cubic B1 Lu1 Ru4 (space group Fm-3m)
functional: ML-DFT (PBEsol)
room-temperature resistivity: 51 μΩ cm

cubic Ag6 Ge8 Ir7 Ni1 (space group I-43m)
functional: ML-r2SCAN meta-GGA
room-temperature resistivity: 67 μΩ cm

hexagonal N1 Sn1 (space group P63/mmc)
functional: ML-r2SCAN meta-GGA
room-temperature resistivity: 23.4 μΩ cm

rhombohedral Ba1 Ca2 Mg9 (space group R-3m)
functional: ML-r2SCAN meta-GGA
room-temperature resistivity: 24.3 μΩ cm

orthorhombic C1 Ge6 Sc3 Se2 Sn14 (space group Immm)
functional: ML-DFT (PBEsol)
room-temperature resistivity: 73 μΩ cm

trigonal Ho5 S7 (space group P3)
functional: ML-r2SCAN meta-GGA
room-temperature resistivity: 107 μΩ cm

hexagonal Fe2 Si1 (space group P-62m)
functional: ML-DFT (PBEsol)
room-temperature resistivity: 36.3 μΩ cm

Sc3TaC2 (space group R-3m)
functional: ML-r2SCAN meta-GGA
room-temperature resistivity: 41.6 μΩ cm

orthorhombic Fe1 Ta1 Te5 (space group Cmcm)
functional: ML-r2SCAN meta-GGA
room-temperature resistivity: 83 μΩ cm

cubic N1 Sc3 Sn1 (space group Pm-3m)
functional: ML-PBEsol + spin-orbit coupling
room-temperature resistivity: 28.5 μΩ cm

Mg4Al (space group P213)
functional: ML-r2SCAN meta-GGA
room-temperature resistivity: 14.6 μΩ cm

rhombohedral Ag1 Ir2 Sn4 (space group R-3m)
functional: ML-PBEsol + spin-orbit coupling
room-temperature resistivity: 19.5 μΩ cm

YScPtZn (space group R-3m)
functional: ML-r2SCAN meta-GGA
room-temperature resistivity: 51 μΩ cm

tetragonal B6 Mn3 N6 Yb3 Zr14 (space group P4/mmm)
functional: ML-r2SCAN meta-GGA
room-temperature resistivity: 81 μΩ cm

Sm4HgS2 (space group Cmcm)
functional: ML-r2SCAN meta-GGA
room-temperature resistivity: 92 μΩ cm

Sc2PdCu (space group Fm-3m)
functional: ML-r2SCAN meta-GGA
room-temperature resistivity: 15.7 μΩ cm

V3TaN4 (space group Fmm2)
functional: ML-r2SCAN meta-GGA
room-temperature resistivity: 17.4 μΩ cm

trigonal Cr1 Ir12 Mn3 Ni6 V2 (space group P-3m1)
functional: ML-DFT (PBEsol)
room-temperature resistivity: 32.1 μΩ cm

hexagonal C2 Sn1 Ti3 (space group P63/mmc)
functional: ML-r2SCAN meta-GGA
room-temperature resistivity: 15.6 μΩ cm

orthorhombic Co1 Cr1 Hf1 (space group Amm2)
functional: ML-r2SCAN meta-GGA
room-temperature resistivity: 93 μΩ cm

BiPb (space group P-3m1)
functional: ML-r2SCAN meta-GGA
room-temperature resistivity: 66 μΩ cm

BaRhBN (space group Cmme)
functional: ML-DFT (PBEsol)
room-temperature resistivity: 18.8 μΩ cm

tetragonal Ca8 Ge16 Mn3 Mo1 Zn12 (space group P4mm)
functional: ML-r2SCAN meta-GGA
room-temperature resistivity: 55 μΩ cm

tetragonal Ac2 N1 Po1 (space group P4/nmm)
functional: ML-r2SCAN meta-GGA
room-temperature resistivity: 59 μΩ cm